Estimated by a model fitted to DFT

Task: estimate the ML-estimated r2SCAN result for La migration by the interstitial mechanism in SiGe (F-43m) (ordered zinc-blende, charge +3).
Answer: migration barrier 1.4 eV